## Li2 Mo1 O8 P1 Tb1 (Ibca, no. 73)
ML-r2SCAN shifted to the HSE06 gap results
onset of direct absorption at 1 per μm: 5.78 eV

## Nd4 O13 Se3 Sm6 (Aea2, no. 41), at 300 K
ML-r²SCAN results
tunnelling percent of conductivity: 10.2